Properties predicted by machine learning (not simulated directly):

When Cu(111) on a LiF(110) (rock salt structure) substrate is calculated with ML-r2SCAN+rVV10 (remark: this method failed a lab check), the interfacial work of separation is 0.5 J/m^2.
We ran ML-r2SCAN on a CaTi gate on a-Al2O3 (remark: a learned potential made the glass) and found that its unrelaxed work of separation is 3.0 J/m^2.
We ran ML-r2SCAN on a (101)-oriented surface of V2RuPt intermetallic (space group I4/mmm, No. 139) and found that its work function φ is 4.2 eV.
We ran ML-r2SCAN on a largely disordered HfSr gate on a-HfO2, interfacial oxygen 7 nm⁻² (remark: a learned potential made the glass) and found that its unrelaxed work of separation is 3.2 J/m^2.
When cerium samarium nitride (CeSmN2) (space group I41/amd, No. 141) is calculated with ML-r2SCAN, the B_0 is 146 GPa.
We ran ML-r2SCAN on a largely disordered MgHf gate on a-HfO2 (remark: a learned potential made the glass) and found that its unrelaxed work of separation is 3.3 J/m^2.
We ran ML-r2SCAN on CsRbNa2O4 (space group P2221) and found that its m_e* is 1.2 m_e.
When the point defect C_S in Ba3SiS5 (space group Pnma, No. 62) is calculated with an ML model of the study of a defect (r2SCAN+rVV10, against HSE06's band edges) (remark: further charges may be stable), the defect formation energy for a midgap Fermi level, minimized over the allowed atomic chemical potentials is 3.9 eV.
We ran ML-r2SCAN+rVV10 with HSE06 band edges on SrO2(001) [I4/mmm] on top of Y2Ge2Se7(001) [P43212] and found that its valence band offset of SrO2 with respect to Y2Ge2Se7 is -0.6 eV.
We ran ML-r2SCAN on CaY3Mg9In3 intermetallic (space group R3m, No. 160) and found that its estimated E_g is 0.0 eV.
We ran ML-r2SCAN on a (111)-oriented surface of vanadium titanium nitride (VTi2N) (space group Fmmm, No. 69) and found that its surface energy per unit area is 2.3 J/m^2.
We ran ML-r2SCAN with HSE06 band edges on a NbIr3/AlGaN2(0001) stack (remark: this method failed a lab check) and found that its electron barrier height is 2.4 eV.
We ran ML-r2SCAN+rVV10 on a (10-11)-oriented surface of manganese titanium telluride (MnTi3Te6) (space group R-3, No. 148) and found that its work function φ is 4.8 eV.
When sodium vanadium tungsten fluoride (Na3V2WF13) (space group Cm, No. 8) (temperature: 300 K) is calculated with ML-r2SCAN+U, the lattice thermal conductivity without isotope scattering is 1.2 W m⁻¹ K⁻¹.
We ran ML-r2SCAN on ZrRb2Ge2O7(10-1) (space group C2/c, No. 15) and found that its valence band maximum below the vacuum level is 5.6 eV.
When Y16Mg7MnBi16 intermetallic (space group P1, No. 1) is calculated with ML-HSE06, the estimated E_g is 0.0 eV.
When a-SnYHfOx (Sn:Y:Hf = 53:27:20) is calculated with ML-r2SCAN+rVV10 (remark: a learned potential made the glass), the formation energy per atom is -2.7 eV/atom.
We ran ML-HSE06 on Hg2SbSn2P (space group P21, No. 4) and found that its estimated E_g is 0.0 eV.
We ran ML-HSE06 on C26H18I2N2Pd (space group P-1, No. 2) and found that its estimated E_g is 2.7 eV.
We ran ML-r2SCAN+rVV10 with HSE06 band edges on the point defect Si_P in strontium calcium phosphide (Sr2CaP2) (space group Ibam, No. 72) (at the chemical potential limit most favorable to the defect) (remark: further charges may be stable) and found that its defect formation energy at mid-gap is 1.1 eV.
We ran ML-HSE06 on BiFrNOF7 (space group P21, No. 4) and found that its ε_inf is 2.2.
We ran ML-HSE06 + SOC on MgS0.625Te0.375/MgS0.4375Se0.5625 on Zn0.625Cd0.375Se(001) (remark: this method failed a lab check) and found that its conduction band offset of MgS0.4375Se0.5625 with respect to MgS0.625Te0.375 is -0.2 eV.
We ran ML-r2SCAN+rVV10 with HSE06 band edges on R-3m La2GeI2(0001) on P-4m2 Si3Ge(110) [diamond structure (100)] and found that its valence band offset of La2GeI2 with respect to Si3Ge is -0.2 eV.
We ran ML-r2SCAN on thorium rhenium boride (ThReB4) (space group Cmmm, No. 65) and found that its E_f is -0.6 eV/atom.